Output of a DFT surrogate for real and hypothetical materials:

ZrSi₂(112̄1) surface (space group P6₂22) | ML-RPBE | H adsorption energy (RPBE) -0.33 eV
TiMn₂Ga₅(114) surface (space group I4/mmm) | ML-RPBE | N adsorption energy (RPBE) -0.20 eV
La₃Mo₂P₂N₄(001) surface (space group I4/mmm) | an ML model of the study of adsorption in HSE06+D4 (starting from r2SCAN+rVV10's structures) | C adsorption energy (HSE06+D4) 3.83 eV
Y₂O₃(201̄) surface (space group C2/m) | an ML model of the study of adsorption in HSE06+D4 (starting from r2SCAN's structures) | HSE06-D4 adsorption energy of OH 1.63 eV
ScHf₃P₄(211̄) surface (space group P2/c) | an ML model of the study of adsorption in HSE06+D4 (starting from r2SCAN's structures) | HSE06-D4 adsorption energy of H₂O -0.94 eV
ZrZn4In2Cu2Ag2 (space group Cmm2), (221) surface | ML-BEEF-vdW, on RPBE's structures | BEEF-vdW hydrogen adsorption energy E_ads -0.34 eV
RbAg₂NbS₄(010) surface (space group I222) | an ML model of the study of adsorption in HSE06 (starting from r2SCAN+rVV10's structures) | CO adsorption energy (HSE06) -0.21 eV
Pr₁₂Cu₂Zn₇(0001) surface (space group P3̄) | an ML model of the study of adsorption in HSE06 (starting from r2SCAN's structures) | OH adsorption energy (HSE06) -2.14 eV